| formula | symmetry | case | method | remark | result |
|---|---|---|---|---|---|
| TaVW3 | Cmcm | - | ML-DFT-r2SCAN | without LO-TO splitting | highest-frequency Γ mode without LO–TO splitting 287 1/cm |
| IrSbSe | P213 | F on Se's site | ML-r2SCAN with HSE06 band edges | further charges may be stable | transition level ε(+1/0) measured from the VBM 1.50 eV |
| Fm-3m TaN(100)/R-3c GaBO3(10-11) Schottky contact | - | - | ML-r2SCAN+rVV10 with HSE06 band edges | this method failed a lab check | n-type Schottky barrier height 1.52 eV |
| CdTe/Mg0.5Cd0.5Te interface grown on Zn0.0625Mg0.9375Te(001) | - | - | ML-HSE06+SOC | this method failed a lab check | conduction-band edge of Cd0.5Mg0.5Te above that of CdTe 0.47 eV |
| SrZnPaN3 | Cc | - | ML-DFT-r2SCAN | - | r2SCAN-calculated ε_inf 6.71 |
| monoclinic Mo2O8Zr | C2/c | Mo_Zr | ML-DFT-HSE06 | further charges may be stable | transition level ε(+1/0) measured from the VBM 2.89 eV |
| Pd3Pt on amorphous Al2O3, interfacial oxygen 4.5 nm⁻² | - | - | ML-DFT-r2SCAN | a learned potential made the glass; this method failed a lab check | effective gate work function φm,eff 6.15 eV |
| bcc W | - | silver dissolved at low concentration | ML-DFT-r2SCAN | - | solution energy referenced to the solute's elemental chemical potential 2.68 eV |
| SrTbAl2O5 | P4/mmm | neutral Tb vacancy, Tb-rich | ML-r2SCAN+U | - | formation enthalpy 3.00 eV |
| Cu(111) on MoO3(100) (molybdite structure) | - | - | ML-r2SCAN+rVV10 with HSE06 band edges | - | n-type Schottky barrier height 0.36 eV |
| (0 0 1)-oriented InTh2Y2 surface | Immm | - | ML-DFT-r2SCAN | - | hydrogen adsorption energy calculated with the r²SCAN functional -0.90 eV |
| CsPd6Te2 | P4/mmm | - | ML-r2SCAN+rVV10 | - | estimated electronic band gap 0.00 eV |
| Sr3Co on amorphous SiO2 | - | - | ML-DFT-r2SCAN | a learned potential made the glass | unrelaxed work of separation 2.66 J/m^2 |
| Au4CoRh4 | P1 | - | ML-DFT-r2SCAN | - | Drude plasma energy ħΩ_p 4.06 eV |
| Na2Au2P2Te6 | C2/m | - | ML-r2SCAN+rVV10 | - | electron effective mass m* 0.276 m0 |
| MgMn4S5 | R3m | - | ML-DFT-r2SCAN | without LO-TO splitting | highest-frequency Γ mode without LO–TO splitting 353 1/cm |
| Bi2Sc6Zn | Im-3m | - | ML-DFT-PBEsol | - | room-temperature resistivity 99 μΩ cm |
| Na(110) on HfC(110) (rock salt structure) | - | - | ML-r2SCAN+rVV10 | this method failed a lab check | work of interfacial separation per unit area 1.76 J/m^2 |
| Hf2NaNi2Zr | P-6m2 | - | ML-r2SCAN+rVV10 | - | E_form -0.18 eV/atom |
| P-3m1 BaMg2P2(0001) on F-43m InP(111)B, fit 2 | - | - | ML-r2SCAN+rVV10 with HSE06 band edges | - | valence-band edge of BaMg2P2 above that of InP -0.21 eV |
| InAtBr4 | C2/c | - | ML-DFT-HSE06 | - | estimated electronic band gap 2.77 eV |
| melt-quenched amorphous AlSiON (22.2 at.% Al, 18.2 at.% Si, 39.3 at.% O and 20.3 at.% N) | - | - | ML-DFT-r2SCAN | a learned potential made the glass | energy of formation per atom -2.32 eV/atom |
| O3U | P2_1/c | - | ML-evGW0 | - | estimated electronic band gap 4.02 eV |
| MgCdHfTe4 | I-4 | - | ML-r2SCAN+rVV10 | - | electron effective mass m* 0.90 m0 |
| amorphous Si58Ta23P14Ge5 oxide | - | - | ML-r2SCAN+rVV10 | a learned potential made the glass | mass density (ρ) 3.55 g cm⁻³ |
| melt-quenched amorphous LaSiTaON (19.8 at.% La, 19 at.% Si, 1.6 at.% Ta, 35.8 at.% O and 23.9 at.% N) | - | - | an ML model of a learned potential | - | mass density (ρ) 5.09 g cm⁻³ |
| orthorhombic FeHoO3 | - | - | ML-DFT-HSE06 | - | ε(0) 24.0 |
| O3Sc2 | C2/m | Al_Sc, in the growth regime where the defect forms most readily | ML-r2SCAN with HSE06 band edges | further charges may be stable | formation energy with the Fermi level at midgap 0.61 eV |
| (1 1 1)-oriented AgPd5Rh surface | P4/mmm | - | ML-DFT-PBEsol | - | E_surf 1.71 J/m^2 |
| Al7Ga2 | Immm | - | ML-DFT-r2SCAN | - | estimated electronic band gap 0.00 eV |
| La2OSb | P4/nmm | V_O (q = 0), oxygen-rich environment | ML-DFT-r2SCAN | - | formation enthalpy 6.56 eV |
| melt-quenched amorphous Ge–As (45 at.% Ge and 55 at.% As) | - | - | ML-r2SCAN+rVV10 | a learned potential made the glass | ΔE_form 0.07 eV/atom |